# Approximate values from a learned model for known or invented materials (not first-principles results)

PtCu4 (space group P42/m) was studied in ML-r2SCAN, where its plasmonic quality −ε1/ε2 at 633 nm equals 0.62. a cubic thorium monotelluride (100)/cubic erbium antimonide (100) junction, coincidence cell 2 was studied in ML-r²SCAN+rVV10, where its contact potential equals -0.23 eV. LaAgAl4 (space group C2/m) was studied in ML-r2SCAN, where its reflectance (450 nm) equals 63.7 %. PdSi3P2 (space group P1) was studied in ML-r2SCAN, where its widest phonon gap equals 12 cm-1. Within ML-r2SCAN, V14MoAu (space group P4/mmm) is found to have a cohesive energy of 4.68 eV/atom. Within ML-r2SCAN, Ca2MgAs2 (space group Cmc21) is found to have a largest longitudinal g of 96 mV m/N. a cubic bismuth iridate (110)/rhombohedral titanium(III) oxide (01-12) junction was studied in ML-r²SCAN+rVV10, where its shortest distance across equals 1.86 Å. Nb2I5Br (space group Pmmn) was studied in ML-r²SCAN+rVV10, where its cohesive energy equals 3.49 eV/atom.